Approximate values from a learned model for materials that may not exist (not first-principles results)

Q: What does ML-r²SCAN+rVV10 give for the tetragonal CuAl2(101)/monoclinic Zn3Mo2O9(001) interface (remark: this method failed a lab check)?
A: The work of separation per unit area is 1.33 J/m^2.

Task: estimate the ML-r²SCAN+rVV10 result for the orthorhombic Cd2GeAs4(100)/cubic GaN(100) interface (remark: this method failed a lab check).
Answer: work of separation per unit area 2.41 J/m^2